As59S37Sb4 glass was studied in ML-r2SCAN+D3 (remark: a learned potential made the glass), where its formation energy equals 0.02 eV atom⁻¹.
Within ML-r²SCAN, Be6Si2Ge2CO12 (R3m) is found to have an electron band mass of 0.52 m_0.
the Sc3Al6Ge4C4 (2-1-12) surface (P-31m) was studied in ML-r²SCAN, where its E_vac − E_F equals 4.01 eV.
Within ML-HSE06 + SOC, the AlAsSb (Sb content 50%)/Al0.25Ga0.75As0.625Sb0.375 interface on In0.625Al0.375P(001) (remark: this method failed a lab check) is found to have a VBO (first layer − the second layer) of -0.25 eV.
Within ML-r2SCAN+rVV10, La0.67Al0.33O1.5 glass (remark: a learned potential made the glass) is found to have a mass per unit volume of 5.46 g/cm3.
Nb3Cr5 (Cmcm) was studied in ML-r²SCAN, where its ρ(300 K) equals 21.3 μΩ-cm.
Rb3GaO3 (C2/m) was studied in ML-r2SCANh, where its estimated E_gap equals 3.98 eV.
S vacancy in CsDyS2 (P-1) (in the growth that favours it most) was studied in ML-r2SCAN+rVV10 with HSE06 band edges (remark: further charges may be stable), where its ΔH_f (E_F = E_VBM + E_g/2) equals -0.41 eV.
the SrAl (331) surface (Fd-3m) was studied in ML-GGA-PBEsol, where its E_vac − E_F equals 2.63 eV.
Pnma PdSi(011) on R-3m RbNdS2(10-14) was studied in ML-r2SCAN+rVV10 with HSE06 band edges (remark: this method failed a lab check; 4f levels left out), where its Schottky barrier to the conduction band equals 0.80 eV.
Within ML-r²SCAN, the Hf3Al3Sb3Rh5 (100) surface (Cm) is found to have an E_vac − E_F of 4.23 eV.
PrScTi2Pd2 (Cmcm) was studied in ML-r²SCAN, where its enthalpy of formation equals -0.47 eV atom⁻¹.